Learned estimates of DFT results for real and hypothetical materials (not calculations)

* La3CoInTe7 (P63), 300 K: ML-r2SCAN phonon thermal conductivity 0.70 W m⁻¹ K⁻¹
* AgSc5Se8 (F-43m), at 300 K: ML-r²SCAN+rVV10 phonon thermal conductivity 2.38 W m⁻¹ K⁻¹
* SrLaCaTaO6 (Pc), 300 K: ML-r²SCAN+U phonon thermal conductivity 2.38 W m⁻¹ K⁻¹
* Mg8Al6Te6Au4S13 (Aea2), 300 K: ML-r²SCAN+rVV10 phonon thermal conductivity 1.00 W m⁻¹ K⁻¹
* BiAlTeO6 (P-31c), 300 K: ML-r²SCAN+U phonon thermal conductivity 6.4 W m⁻¹ K⁻¹
* Ba2Bi2O5 (P21/m), 300 K: ML-r²SCAN+U phonon thermal conductivity 1.64 W m⁻¹ K⁻¹
* Fe2CuSiO6 (Pmc21), 300 K: ML-r²SCAN+U phonon thermal conductivity 6.2 W m⁻¹ K⁻¹
* Li3CeY2Te6 (P-1), 300 K: ML-r²SCAN+rVV10 phonon thermal conductivity 1.75 W m⁻¹ K⁻¹